Machine-learning estimates, not calculations

- monoclinic HfO2, nitrogen–nitrogen complex (N_O–N_O): estimated HSE06 association energy for neutral pair from neutral constituents (positive if bound) 1.63 eV
- 4H-SiC (P63mc), vanadium incorporated on the silicon sublattice adjacent to a copper interstitial defect: ML-estimated HSE06 association energy for vanadium_Si[−] + Cu_i[−] -> (vanadium_Si–Cu_i)[2−] (positive if bound) 0.51 eV